Output of a DFT surrogate for materials that may not exist (not calculations)

Calculations on the GaAsSb (Sb content 56.25%)/GaAs heterojunction (substrate: GaAs(001)) with ML-HSE06 + SOC (remark: this method failed a lab check) yield a hole barrier from GaAs0.4375Sb0.5625 into GaAs of 0.7 eV.